Predictions of a model fitted to DFT for materials that may not exist (not simulated directly)

crystal  symmetry  theory  electronic permittivity
Rb2NbO3F  P-1  ML-r²SCAN  2.7